To the reader: each result here is what a machine-learned model estimates the named functional would give, not a calculation or measurement. Some random noise has been added.

In the case of As on P's site next to Sb on Ga's site in zinc-blende GaP (F-43m), the complex binding energy (neutral pair from neutral constituents, isolated defects minus complex) from ML-estimated HSE is about 0.68 eV.
For a Fe–Pt defect pair (Fe$_{\mathrm{Si}}$–Pt$_{\mathrm{Zr}}$) in ZrSiO$_4$ (I4$_1$/amd, tetragonal), the E$_b$ (positive = bound) for neutral defects at the ML-estimated HSE level of theory is 0.97 eV.
Question: For a single Ni interstitial in the interfacial region of Cd/Ge(001) (remark: an idealized interface), what is the dopant segregation energy (best interface site relative to the semiconductor interior, negative if the interface is preferred) in ML-estimated r²SCAN? Answer: -1.14 eV.
The short answer is that the ML-estimated r²SCAN segregation energy (dopant energy at the best interface site minus that inside the semiconductor) for an interstitial Zr atom at the interface of Gd<sub>3</sub>Si<sub>5</sub> on Ge(110) (remark: an idealized interface) is -4.3 eV.
Note on a defect pair of vanadium at an interstitial site and a Ga dopant on a Ge site in zinc-blende GeSi (F-43m, #216, alloy in an ordered configuration): binding energy (positive if they attract) (between neutral defects) with ML-estimated HSE is 1.6 eV.
Q: What is the ML-estimated HSE complex binding energy (energy released on pairing) for neutral defects for Hf on Ti's site next to P on Ti's site in rutile TiO2 (P42/mnm)? A: 0.7 eV.
For the Ag_Zn–Clᵢ pair in B4 ZnO, the binding energy (positive if they attract) (between neutral defects) at the ML-estimated HSE level of theory is 1.4 eV.
The work of separation (relaxed, with the impurity staying on whichever surface gives the lower energy) obtained with ML-estimated r2SCAN+rVV10 for Co(0001) deposited over 14.3 B atoms per square nanometre on Ta<sub>3</sub>N<sub>5</sub>(011) (remark: this method failed its lab check) is about 1.8 J/m^2.
Based on ML-estimated HSE, the pair binding energy for neutral defects (positive if bound) for the V<sub>Te</sub>–H<sub>Te</sub> pair in zincblende CdTe (F-43m) is estimated at 1.3 eV.
Going by ML-estimated r²SCAN, the segregation energy for interstitial Cl at the interface between LaSi<sub>2</sub> and SiGe(001) (remark: an idealized interface) should be -3.3 eV.
We report the ML-estimated r²SCAN segregation energy (negative when the best interface site is more stable than a site inside the semiconductor) for an interstitial Pd atom at the Gd/SiGe(110) interface (remark: an idealized interface) as -3.42 eV.
For the total association energy (energy released when the vacancy and all dopants come together, all species neutral) of a single AsBe3V defect in diamond-cubic Ge, ML-estimated HSE yields about 3.56 eV.
Based on ML-estimated HSE, the E_bind (neutral defects, positive means attraction) for the complex formed by a Ba dopant on a Ge site and a vanadium dopant on a Si site in zinc-blende SiGe (F-43m, ordered mixed crystal) is estimated at 3.1 eV.
In the ML-estimated HSE description of the cobalt-chlorine pair (Co_Ga–Cl_i) in zincblende GaP, the E_bind (neutral defects, > 0 is attractive) is about 0.4 eV.
At the ML-estimated r2SCAN+rVV10 level, the relaxed separation energy per unit area for the Sn(100)/MoSi-terminated Mo<sub>3</sub>Si(001) boundary decorated with 0.90 ML of N (remark: this method has passed no lab check, and failed one on pairs that react) is 1.2 J/m^2.
For a pair made of the niobium interstitial and a nitrogen vacancy in h-boron nitride (P63/mmc, hexagonal), ML-estimated HSE gives the binding energy for neutral defects (energy cost of separating the pair) as about 3.4 eV.
The table lists the ML-estimated r²SCAN interface segregation energy (referenced to the dopant inside the semiconductor, negative if the best interface site attracts it) for one Li atom in an interstitial position at the interface of SiGe(001) with an overlayer of NbIr (relaxed from COD 2310164) (remark: an idealized interface) as -1.4 eV.
The ML-estimated r2SCAN+rVV10 impurity-modified work of separation for Sn(100) deposited over S impurities at 5.9e14 cm⁻² on OsB<sub>2</sub>(210) (remark: this method has passed no lab check, and failed one on pairs that react) is 1.0 J/m^2.
